Machine-learning estimates, not calculations

According to surrogate r2SCAN+rVV10, F-43m AlAs(110) on P4/nmm LaOF(101) has a work of interfacial separation of 0.8 J m⁻².
At the surrogate r2SCAN+rVV10 level, I-42d AgGaS2(101) on Pa-3 PtAs2(110) shows a work of interfacial separation of 1 J m⁻².
At the surrogate r2SCAN+rVV10 level, NdS2(100) [P21/c] with a Pt2Si(100) [I4/mmm] overlayer (remark: this method failed a lab check: work of separation) shows a work of interfacial separation of 1.34 J m⁻².
According to surrogate r2SCAN+rVV10, Imm2 Cu2SnTe3(010) on P4/mmm FePt(100) has a work of interfacial separation of 2.17 J m⁻².
At the surrogate r2SCAN+rVV10 level, K2PdCl4(100) [P4/mmm] with a RbSmO2(10-14) [R-3m] overlayer shows a work of interfacial separation of 0.58 J m⁻².
According to surrogate r2SCAN+rVV10, P63/mmc NiSb(10-11) on Fm-3m ThN(100) has a work of interfacial separation of 2.52 J m⁻².
At the surrogate r2SCAN+rVV10 level, Zr2Se(010) [Pnnm] with a Cu2GeTe3(101) [Imm2] overlayer shows a work of interfacial separation of 2.06 J m⁻².
At the surrogate r2SCAN+rVV10 level, PtSi(011) [Pnma] with a Ti2O(10-10) [P-3m1] overlayer shows a work of interfacial separation of 3.95 J m⁻².
At the surrogate r2SCAN+rVV10 level, Cu2CdSiTe4(001) [I-42m] with an AlInAs2(001) [P-4m2] [zincblende (100)] overlayer shows a work of interfacial separation of 0.74 J m⁻².
According to surrogate r2SCAN+rVV10, Nb(110) bonded to Zr-ended ZrB2(0001) (aluminium diboride structure) (remark: this method has passed no lab check, and failed one on pairs that react) has a work of separation (WoS) of 4.31 J m⁻².
At the surrogate r2SCAN+rVV10 level, SrTa2O6(100) [Pnma] with a CaAg(001) [Cmcm] overlayer (remark: this method failed a lab check: work of separation) shows a work of interfacial separation of 1.47 J m⁻².
At the surrogate r2SCAN+rVV10 level, K(100) [Im-3m] with a Nb3Au(111) [Pm-3n] overlayer shows a work of interfacial separation of 1.07 J m⁻².
At the surrogate r2SCAN+rVV10 level, BaBr2(101) [Pnma] with a ZnSiN2(100) [Pna21] overlayer shows a work of interfacial separation of 0.77 J m⁻².
At the surrogate r2SCAN+rVV10 level, LiCoO2(10-14) [R-3m] with a Ni3S2(10-11) [R32] overlayer (remark: this method failed a lab check: work of separation) shows a work of interfacial separation of 1.25 J m⁻².
According to surrogate r2SCAN+rVV10, AlTi4N3(0001) [P63/mmc] with a Ni(111) [Fm-3m] overlayer has a work of interfacial separation of 5.55 J m⁻².
At the surrogate r2SCAN+rVV10 level, Sr2Ru3O10(10-1) [C2/m] with a Pt(110) [Fm-3m] overlayer shows a work of interfacial separation of 2.44 J m⁻².
At the surrogate r2SCAN+rVV10 level, MgI2(0001) [P-3m1] with a Sb2TeSe2(0001) [R3m] overlayer shows a work of interfacial separation of 0.24 J m⁻².
At the surrogate r2SCAN+rVV10 level, Si2N2O(110) [Cmc21] with a NiAs(10-10) [P63/mmc] overlayer (remark: this method failed a lab check: work of separation) shows a work of interfacial separation of 1.27 J m⁻².
At the surrogate r2SCAN+rVV10 level, NiAl(110) bonded to NiGe(111) (MnP structure) (remark: this method has passed no lab check, and failed one on pairs that react) shows a work of separation (WoS) of 2.62 J m⁻².
According to surrogate r2SCAN+rVV10, MnBi(10-10) [P63/mmc] with an YIr2(110) [Fd-3m] overlayer has a work of interfacial separation of 2.86 J m⁻².
At the surrogate r2SCAN+rVV10 level, CoSn(20-21) [P6/mmm] with a Mo3Te4(10-11) [R-3] overlayer shows a work of interfacial separation of 1.08 J m⁻².
According to surrogate r2SCAN+rVV10, Pm-3m YbPd(110) on Pm-3m ScPt3(110) has a work of interfacial separation of 3.56 J m⁻².
According to surrogate r2SCAN+rVV10, Li(110) bonded to MgF2(100) (rutile structure) (remark: this method failed a lab check: a work of adhesion's change between two substrates) has a work of separation (WoS) of 0.6 J m⁻².
According to surrogate r2SCAN+rVV10, La(111) bonded to ScPO4(100) (zircon structure) (remark: this method failed a lab check: a work of adhesion's change between two substrates) has a work of separation (WoS) of 1.19 J m⁻².
At the surrogate r2SCAN+rVV10 level, Ba4As2O(001) [I4/mmm] with an InNbO4(110) [P2/c] overlayer shows a work of interfacial separation of 1.74 J m⁻².
At the surrogate r2SCAN+rVV10 level, Pnma SrCO3(101) on Pm-3m CsHgF3(100) shows a work of interfacial separation of 0.72 J m⁻².
At the surrogate r2SCAN+rVV10 level, Cu(001) bonded to ZrSi2(001) (C49 structure) (remark: this method has passed no lab check, and failed one on pairs that react) shows a work of separation (WoS) of 2.98 J m⁻².
According to surrogate r2SCAN+rVV10, NaN3(11-20) [R-3m] with a ZnV2O6(10-1) [C2/m] overlayer has a work of interfacial separation of 0.53 J m⁻².
At the surrogate r2SCAN+rVV10 level, HoRh(110) [Pm-3m] with a Ta2Ni(110) [I4/mcm] overlayer shows a work of interfacial separation of 3.91 J m⁻².
At the surrogate r2SCAN+rVV10 level, Cs2PtC2(10-10) [P-3m1] with a VTc(110) [Pm-3m] overlayer (remark: this method failed a lab check: work of separation) shows a work of interfacial separation of 0.69 J m⁻².
At the surrogate r2SCAN+rVV10 level, Ni3S2(01-12) [R32] with a FePt(001) [P4/mmm] overlayer shows a work of interfacial separation of 3.65 J m⁻².
At the surrogate r2SCAN+rVV10 level, Sn(110) [I41/amd] with a Ru(10-11) [P63/mmc] overlayer shows a work of interfacial separation of 3.22 J m⁻².